Q: What does ML-HSE06 + spin-orbit coupling give for In0.6875Al0.3125As0.75Sb0.25/InP0.5Sb0.5 on GaSb(110) (remark: this method failed a lab check)?
A: The hole barrier from In0.6875Al0.3125As0.75Sb0.25 into InP0.5Sb0.5 is -0.19 eV.

Task: estimate the ML-HSE06 + spin-orbit coupling result for In0.5Ga0.5P/In0.1875Ga0.8125As on Zn0.625Cd0.375Se(001) (remark: this method failed a lab check).
Answer: hole barrier from In0.5Ga0.5P into In0.1875Ga0.8125As -0.40 eV

Q: What does ML-HSE06 + spin-orbit coupling give for In0.1875Ga0.8125Sb/Al0.0625Ga0.9375Sb on AlSb(001) (remark: this method failed a lab check)?
A: The hole barrier from In0.1875Ga0.8125Sb into Al0.0625Ga0.9375Sb is 0.03 eV.

Task: estimate the ML-HSE06 + spin-orbit coupling result for the GaSb0.4375As0.5625/AlSb0.6875As0.3125 heterojunction (substrate: GaAs(001)) (remark: this method failed a lab check).
Answer: hole barrier from GaAs0.5625Sb0.4375 into AlAs0.3125Sb0.6875 0.16 eV